Estimated by a model fitted to DFT

With surrogate HSE06, we obtain for a defect pair of silicon-site phosphorus and nickel in an interstitial position in hafnon (HfSiO<sub>4</sub>) (remark: shallow levels aren't counted) a (3-/1-) defect level below the bottom of the conduction band of 0.98 eV. With estimated HSE06, we obtain for Ti on B's site next to W on B's site in cubic BAs [F-43m] (remark: shallow levels aren't counted) a (2+/3+) defect level below the bottom of the conduction band of 1.59 eV. Calculations on a defect pair of silicon-site carbon and silicon-site lithium in alpha-quartz SiO<sub>2</sub> with ML-HSE06 (remark: shallow levels aren't counted) yield a (1-/0) defect level below the bottom of the conduction band of 5.41 eV. Calculations on a defect pair of aluminum-site silver and aluminum-site lithium in corundum (Al<sub>2</sub>O<sub>3</sub>) with ML-HSE06 (remark: shallow levels aren't counted) yield a (2-/1-) defect level below the bottom of the conduction band of 6.38 eV. With estimated HSE06, we obtain for Be on C's site next to Se on C's site in C [Fd-3m] (remark: shallow levels aren't counted) a (1-/0) defect level below the bottom of the conduction band of 0.86 eV. Calculations on Mg on Sc's site next to interstitial Co in cubic Sc2O3 [Ia-3] with ML-HSE06 (remark: shallow levels aren't counted) yield a (0/1+) defect level below the bottom of the conduction band of 2.49 eV. Calculations on a defect pair of zirconium-site aluminum and zirconium-site calcium in ordered Hf<sub>0.5</sub>Zr<sub>0.5</sub>O<sub>2</sub> [Pc] (an ordered alloy) with estimated HSE06 (remark: shallow levels aren't counted) yield a (3-/1-) defect level below the bottom of the conduction band of 3.83 eV. Calculations on a defect pair of silicon-site germanium and silicon-site antimony in sinoite (Si<sub>2</sub>N<sub>2</sub>O) with ML-estimated HSE06 (remark: shallow levels aren't counted) yield a (3-/1-) defect level below the bottom of the conduction band of 0.89 eV.